crystal & theory & remark & electron barrier from the first layer into the second [eV] \\
\hline
interface of In₀.₉₃₇₅Ga₀.₀₆₂₅As₀.₇₅P₀.₂₅ with In₀.₄₃₇₅Ga₀.₅₆₂₅As₀.₅₆₂₅Sb₀.₄₃₇₅ on a (001) GaSb substrate & ML-HSE06+SOC & this method failed a lab check & 0.22 \\
interface of magnesium sulfide with Zn₀.₆₈₇₅Mg₀.₃₁₂₅S₀.₁₂₅Se₀.₈₇₅ on a (110) GaAs substrate & ML-HSE06+SOC & this method failed a lab check & -0.49 \\
interface of InGaAs (In fraction 0.875) with SiGe (Ge fraction 0.25) on a (001) Si₀.₆₈₇₅Ge₀.₃₁₂₅ substrate & ML-HSE06+SOC & this method failed a lab check & 0.26 \\
In0.875Ga0.125As/AlAs0.5Sb0.5 on GaAs(001) & ML-HSE06+SOC & this method failed a lab check & 0.66 \\
interface of Si₀.₅₉₃₇₅Ge₀.₂₈₁₂₅Sn₀.₁₂₅ with In₀.₅Al₀.₂₅Ga₀.₂₅P on a (110) Si₀.₇₈₁₂₅Ge₀.₂₁₈₇₅ substrate & ML-HSE06+SOC & this method failed a lab check & 0.36 \\
In0.875Ga0.125As/In0.25Al0.75As0.625Sb0.375 on InAs(001) & ML-HSE06+SOC & this method failed a lab check & 1.09 \\
interface of gallium antimonide with Al₀.₂₅Ga₀.₇₅As₀.₁₈₇₅Sb₀.₈₁₂₅ on a (001) In₀.₃₇₅Al₀.₆₂₅As substrate & ML-HSE06+SOC & this method failed a lab check & 0.04 \\
interface of AlAsSb (Sb fraction 0.6875) with indium phosphide on a (001) GaP substrate & ML-HSE06+SOC & this method failed a lab check & 0.15 \\